# Machine-learning estimates

ZrSiS(001) [P4/nmm]/BaTiO3(010) [Amm2] by ML-r2SCAN+rVV10 (remark: this method failed a lab check) -> work of separation 0.59 J/m²